# ML estimates for known or invented materials (not calculations)

With ML-r²SCAN, we obtain for MgAl3SiO6(GdO3) (space group #217) a speed of longitudinal sound waves of 7.60 km/s.

Calculations on GeAuHf4 (space group P4/nmm) with ML-r²SCAN yield a θD of 263 K.

With ML-r²SCAN+rVV10, we obtain for Sr5In2Ga3As10 (space group P4/mmm) a density of states at the Fermi level of 0.201 per eV per atom.

With ML-r²SCAN, we obtain for Ca2CdAs2 (space group P63/mmc) a me* in the ab plane of 0.152 mₑ.

With ML-r²SCAN, we obtain for NiCu4Au2 (space group #139) an imaginary dielectric function ε2 (interband only) at 1.25 eV of 28.0.

With ML-r²SCAN shifted to the HSE06 gap, we obtain for Li3AlMo2O6(VO4)2 (space group P1) an Abbe number of 25.0.

With ML-r²SCAN, we obtain for Ti2In7Mo5Au35 (space group #38) a visible light transmission (VLT) through a 10 nm film of 20.9 %.

With ML-r²SCAN, we obtain for CrNi6Au (space group #123) a Weiss temperature of 118 K.